Surrogate-model predictions (not simulated directly)

When a stack of two SnPS3 monolayers is calculated with ML-r2SCAN+rVV10 (remark: this method failed a lab check), the work of separation is 0.241 J/m².
We ran ML-r2SCAN+rVV10 on ScBeZn4SeS5 (P2) and found that its formation energy is -1.07 eV/atom.
When the CdSe/In0.4375Al0.0625Ga0.5As0.875Sb0.125 heterojunction, (001) orientation, at the in-plane lattice constant of CdTe is calculated with ML-HSE06 + SOC (remark: this method failed a lab check), the electron barrier from the first layer into the second is -0.33 eV.
We ran ML-r2SCAN with HSE06 band edges on an interstitial Cl atom in AgInW2O8 (P2/c) (in the growth environment that most promotes this defect) (remark: further charges may be stable) and found that its formation energy with Fermi level in mid gap is 3.66 eV.
We ran ML-r2SCAN0 on Zr3Al5Bi6BO24 (P1) and found that its static dielectric constant is 30.7.
We ran ML-RPBE on the (10-11) surface of TlMo6Se8 (R-3) and found that its adsorption energy of N by RPBE is 1.00 eV.
When NdDyTe2 (P63mc) is calculated with ML-r2SCAN+rVV10, the shear modulus is 32.2 GPa.
We ran ML-r2SCAN meta-GGA on the (11-20) surface of Mo11HgB24 (R-3m) and found that its work function is 4.66 eV.
When ZrMnSb2 (P-3m1) is calculated with ML-r2SCAN meta-GGA, the plasma frequency is 3.71 eV.
When the (10-10) surface of Ag2AlGaO4 (P-3m1) (from the bulk band edges) is calculated with ML-HSE06 hybrid DFT, the ionization energy is 6.44 eV.
We ran ML-r2SCAN meta-GGA on the (0001) surface of NbW2Fe9 (R-3m) and found that its surface energy is 2.68 J/m2.
When Li on Cd's site in Cu2CdSiSe4 (Pmn21) is calculated with ML-HSE06 hybrid DFT (remark: further charges may be stable), the transition level above valence band (0/-1) is 0.06 eV.
When Zn3Hg4Se6S (P21) is calculated with ML-HSE06 hybrid DFT, the electronic permittivity is 7.70.
We ran ML-r2SCAN+rVV10 with HSE06 band edges on a film of KF (100) on SrS2 (001) and found that its valence offset (film less substrate) is -1.69 eV.
We ran ML-r2SCAN+rVV10 with HSE06 band edges on Hf (0001) on a Ta2O5 (100) (B-type pentoxide structure) substrate and found that its electron barrier is 0.73 eV.
We ran ML-HSE06 hybrid DFT on Bi2Ga4O8(O2) (Pnma) and found that its predicted band gap is 0.72 eV.
We ran ML-r2SCAN+rVV10 on amorphous Bi67Ta19Zr14 oxide (remark: a learned potential made the glass) and found that its Young's modulus is 60 GPa.
When Li3GdN2 (Ia-3) is calculated with ML-HSE06 hybrid DFT, the predicted band gap is 2.89 eV.
We ran ML-r2SCAN+rVV10 on the (101) surface of Cu3In6P8 (I-4m2) and found that its surface energy is 0.87 J/m2.
We ran ML-r2SCAN meta-GGA on SrAcMg2PN2 (P-3m1) (temp. 300 K) and found that its isotopically pure lattice thermal conductivity is 5.3 W/(m K).
When the Hg0.25Cd0.75S0.125Se0.875/InAlAs (In fraction 0.5) heterojunction, (001) orientation, at the in-plane lattice constant of In0.25Al0.75Sb is calculated with ML-HSE06 + SOC (remark: this method failed a lab check), the electron barrier from the first layer into the second is 0.54 eV.
When AlMo3Cr4 (Pmmm) is calculated with ML-r2SCAN meta-GGA, the predicted band gap is 0.00 eV.
We ran ML-r2SCAN+rVV10 on monolayer GeSe on Ni(100) and found that its unrelaxed work of separation is 3.47 J/m².
We ran ML-HSE06 + SOC on the InP/In0.3125Al0.1875Ga0.5As0.4375P0.5625 heterojunction, (001) orientation, at the in-plane lattice constant of In0.75Al0.25As (remark: this method failed a lab check) and found that its electron barrier from the first layer into the second is 0.18 eV.